| Crystal | Symmetry | Functional | Remark | Result |
|---|---|---|---|---|
| Ba2InZrO6 | Fm-3m | ML-HSE | - | predicted energy gap 0.00 eV |
| PtY/amorphous Al<sub>2</sub>O<sub>3</sub> | - | ML-r²SCAN | a learned potential made the glass; this method failed a lab check | effective work function 3.52 eV |